Approximate values from a learned model for materials that may not exist.

Calculations on K in Ti at 400 K with ML-DFT (r2SCAN) yield a grain-boundary segregation free energy ΔG_seg of -0.59 eV. With ML-DFT (r2SCAN), we obtain for Re dissolved in Al at 750 K a grain-boundary segregation free energy ΔG_seg of -0.29 eV. With ML-DFT (r2SCAN), we obtain for N dissolved in W at 550 K a grain-boundary segregation free energy ΔG_seg of -2.86 eV. With ML-DFT (r2SCAN), we obtain for As dissolved in Al at 450 K a grain-boundary segregation free energy ΔG_seg of -0.50 eV. With ML-DFT (r2SCAN), we obtain for Au dissolved in Ti at 650 K a grain-boundary segregation free energy ΔG_seg of -0.34 eV. With ML-DFT (r2SCAN), we obtain for In in Al at 650 K a grain-boundary segregation free energy ΔG_seg of -0.50 eV. With ML-DFT (r2SCAN), we obtain for Ti in Au at 450 K a grain-boundary segregation free energy ΔG_seg of -0.14 eV. With ML-DFT (r2SCAN), we obtain for Au in Ni at 550 K a grain-boundary segregation free energy ΔG_seg of -0.61 eV. With ML-DFT (r2SCAN), we obtain for Ta dissolved in Al at 450 K a grain-boundary segregation free energy ΔG_seg of -0.32 eV. Calculations on Mg in Al at 550 K with ML-DFT (r2SCAN) yield a grain-boundary segregation free energy ΔG_seg of -0.32 eV. Calculations on P in Mo at 900 K with ML-DFT (r2SCAN) yield a grain-boundary segregation free energy ΔG_seg of -1.75 eV. Calculations on Au dissolved in Cu at 550 K with ML-DFT (r2SCAN) yield a grain-boundary segregation free energy ΔG_seg of -0.33 eV.